Within ML-r2SCAN meta-GGA, HfNb2Ir [F-43m, cubic] is found to have a density of states at the Fermi level of 0.75 per eV per atom.

Within ML-r2SCAN+rVV10, Ag2ZnSiTe4 [I-4, tetragonal] is found to have a net magnetization of 0.000 μ_B/atom.